Formula  Space group  System  Method  Remark  Result
Nb2Ge3  Cmcm, No. 63  -  ML-r2SCAN  -  average linear thermal expansion coefficient at 300 K 9.5 ×10⁻⁶ K⁻¹
I4/m Zr5Te4(110) on Pm-3m TmAu(110), fit 4  -  -  ML-r²SCAN+rVV10  this method failed a lab check  work per unit area to separate the interface into two free surfaces 1.41 J m⁻²
Sr3Sn2Se5  P1  -  ML-r²SCAN+rVV10  -  bulk modulus 37.9 GPa
Hf2MnTl2S6  C2/m, No. 12  -  ML-r2SCAN  -  formation energy per atom -1.35 eV atom⁻¹
AlGaAs (Al content 18.75%)/Al0.8125Ga0.1875As0.875P0.125, pseudomorphic on AlAs0.875Sb0.125(001)  -  -  ML-HSE06 with spin–orbit coupling  this method failed a lab check  valence band offset of the first layer with respect to the second layer 0.40 eV
Cu(111)–MgF2(101) interface  -  -  ML-r²SCAN+rVV10  this method failed a lab check  reversible work per unit area to separate the interface into two free surfaces 0.49 J m⁻²
NaCl(100) on top of Nb2AlC(0001)  -  -  ML-r²SCAN+rVV10  this method failed a lab check  work per unit area to separate the interface into two free surfaces 0.88 J m⁻²
amorphous Al0.5Nd0.5O0.91N0.39 on GaN  -  -  ML-r²SCAN with hybrid band edges  a learned potential made the glass; this method failed a lab check; 4f levels left out  conduction band offset (CBO, barrier for electrons) 1.34 eV
Ta2BaRbO6F  P1, No. 1  -  ML-r2SCAN  -  formation energy per atom -3.22 eV atom⁻¹
Mn2ScTaO6  P1  at 300 K  ML-r²SCAN+U  -  isotopically pure κ_ph 4.7 W/m·K
Al6RbCsGe2As4  Pmn21, No. 31  -  ML-r2SCAN  -  average LTC at 300 K excluding isotope scattering, from r2SCAN Boltzmann transport calculations 3.10 W/m·K
I41/amd ScPO4(110) on F-43m InP(110)  -  -  ML-r²SCAN+rVV10  this method failed a lab check  work per unit area to separate the interface into two free surfaces 0.40 J m⁻²
PbSn0.75Ti0.25O3/CaHfO3, pseudomorphic on SrTiO3(001)  -  -  an ML model of a dielectric-dependent hybrid with spin–orbit coupling  this method failed a lab check  valence band offset of the first layer with respect to the second layer 0.97 eV
a-Mg63H37 (mass density 2.253 g cm⁻³)  -  -  ML-r²SCAN+rVV10  a learned potential made the glass  formation energy -0.06 eV atom⁻¹
amorphous Y65Si26Ti9 oxide  -  -  ML-r2SCAN  a learned potential made the glass  formation energy -3.47 eV atom⁻¹
β-Ga2O3/β-(Al0.125Ga0.875)2O3, pseudomorphic on β-In0.75Ga1.25O3(001)  -  -  an ML model of a dielectric-dependent hybrid with spin–orbit coupling  this method failed a lab check  valence band offset of the first layer with respect to the second layer 0.02 eV